Machine-learning estimates for materials that may not exist (not simulated directly):

LaYGa2Cu6Pt (No. 187)
functional: ML-DFT-r2SCAN
enthalpy of formation: -0.41 eV atom⁻¹

Mn4Nb2CrRhSe4 (P4/mmm)
functional: ML-r2SCAN+rVV10
enthalpy of formation: -0.56 eV atom⁻¹

BaGe (No. 63)
functional: ML-r2SCAN+rVV10
enthalpy of formation: -0.72 eV atom⁻¹

YMg2GeSb3 (No. 12)
functional: ML-DFT-r2SCAN
enthalpy of formation: -0.52 eV atom⁻¹

CaGd3Cu2O8 (Amm2)
functional: ML-DFT-r2SCAN
enthalpy of formation: -2.69 eV atom⁻¹

CaIn10Ga8Ag (No. 12)
functional: ML-DFT-r2SCAN
enthalpy of formation: -0.02 eV atom⁻¹

Ag2BaGeTe4 (No. 82)
functional: ML-HSE06+D3
enthalpy of formation: -0.55 eV atom⁻¹

Nb7Hg3As4Cl23O19 (No. 113)
functional: ML-r2SCAN+rVV10
enthalpy of formation: -1.76 eV atom⁻¹

Mg5Ti2Sn3O15 (No. 108)
functional: ML-DFT-r2SCAN
enthalpy of formation: -2.65 eV atom⁻¹

CaMnSe2 (No. 166)
functional: ML-DFT-r2SCAN
enthalpy of formation: -1.57 eV atom⁻¹

Pm6Ti6WO24 (Fd-3m)
functional: ML-DFT-PBEsol
enthalpy of formation: -3.28 eV atom⁻¹

La31In16Sb32 (No. 8)
functional: ML-DFT-r2SCAN
enthalpy of formation: -1.13 eV atom⁻¹

ordered Cs1.5Na0.5S (No. 15)
functional: ML-r2SCAN+rVV10
enthalpy of formation: -1.26 eV atom⁻¹

Ag13In3 (P2221)
functional: ML-r2SCAN+D4
enthalpy of formation: -0.03 eV atom⁻¹

Tl3NpS3 (No. 11)
functional: ML-r2SCAN+rVV10
enthalpy of formation: -1.05 eV atom⁻¹

Sc2PdNb2 (No. 127)
functional: ML-DFT-r2SCAN
enthalpy of formation: -0.21 eV atom⁻¹